These notes report only estimates from a machine-learned model of what the named methods would give, not calculations or measurements. Some random noise has been added.

Modelling an overlayer of Al3Sc(111) on TiSi(001) (FeB structure) with C at 0.95 monolayer coverage at the buried interface (remark: this method has passed no lab check, and failed one on pairs that react) with ML-r2SCAN+rVV10, one finds that the interfacial work of separation is 2.0 J/m².
Going by ML-r2SCAN+rVV10, the interfacial work of separation for the Ag(001)/PdCoO2(01-12) (delafossite structure) junction incorporating F at a coverage of 2/3 ML (remark: this method has passed no lab check, and failed one on pairs that react) should be 1.7 J/m².
The short answer is that the ML-r2SCAN+rVV10 impurity-modified work of separation for Tl(0001) on NbB(111) (CrB structure) with F at 7.3 atoms per nm² between them (remark: this method has passed no lab check, and failed one on pairs that react) is 1.07 J/m².
For the relaxed separation energy per unit area of an overlayer of La(111) on B-ended aluminium diboride-type ZrB2(0001) with 5.1 S atoms per square nanometre at the buried interface (remark: this method has passed no lab check, and failed one on pairs that react), ML-r2SCAN+rVV10 yields 3.9 J/m².
ML-r2SCAN predicts the relaxed film-substrate work of separation for RuAl(110) bonded to rhenium diboride-type ReB2(11-20) with 0.83 ML of C in between (remark: not checked against measurements) to be 3.2 J/m2.
For FeB-type TiSi(210) covered first with 1.33 ML of Cr and then with Sb(0001) (remark: not checked against measurements), the relaxed separation energy per unit area at the ML-r2SCAN level of theory is about 2.00 J/m².
Within the ML-r2SCAN+rVV10 approximation, the relaxed film-substrate work of separation for Pb(001) on NiSi(011) (MnP structure) with 8.1 atoms/nm² of N between them (remark: this method has passed no lab check, and failed one on pairs that react) takes the value about 1.1 J/m2.
If ML-r2SCAN is used for an overlayer of Ir(111) on GeO2(0001) (quartz structure) with a sheet density of 6.0e14 S atoms per cm² at the buried interface (remark: not checked against measurements), the resulting work of separation (relaxed, with the impurity staying on whichever surface gives the lower energy) is 0.1 J/m².
For Fe(110) on fluorite-type SrF2(111) with 1/4 ML of B trapped beneath the film (remark: this method failed a lab check: a work of adhesion's change between two substrates), the ML-r2SCAN+rVV10 separation energy per unit area (after relaxation, impurity kept on the side that minimizes the energy) is 0.6 J/m².
The ML-r2SCAN+rVV10 functional places the relaxed separation energy per unit area for the Pt(111)/MgO(110) (rock salt structure) stack with F at an areal density of 12.6 nm^-2 between the layers (remark: this method failed a lab check: a work of adhesion's change between two substrates) at about 1.9 J/m².
For a layer of Pb(001) on a substrate of Ta-ended TaB2(0001) (aluminium diboride structure) with 12.1 N atoms per square nanometre sandwiched between them (remark: not checked against measurements), the ML-r2SCAN relaxed work of separation (cost per unit area of detaching the film, with the impurity on the more favourable face) is 0.57 J/m2.
If ML-r2SCAN+rVV10 is used for the Ag(001)/wurtzite-type ZnO(10-10) interface after the addition of 3.0 atoms/nm² of F (remark: this method failed a lab check: a work of adhesion's change between two substrates), the resulting relaxed work of separation (impurity left on the energetically preferred surface) is about 0.99 J/m².
